# Machine-learning estimates (not first-principles results)

crystal  functional  free energy of segregation to grain boundaries [eV]
Sc in Co at 400 K  ML-DFT (r2SCAN)  -0.85
Sn dissolved in Co at 600 K  ML-DFT (r2SCAN)  -0.65
Sc dissolved in Cu at 650 K  ML-DFT (r2SCAN)  -0.81
Li dissolved in Ir at 900 K  ML-DFT (r2SCAN)  -0.34
Os dissolved in Pt at 550 K  ML-DFT (r2SCAN)  0.01
Ti dissolved in Pt at 600 K  ML-DFT (r2SCAN)  0.02
Nb dissolved in Mo at 600 K  ML-DFT (r2SCAN)  -0.13
Tl dissolved in Ag at 750 K  ML-DFT (r2SCAN)  -0.23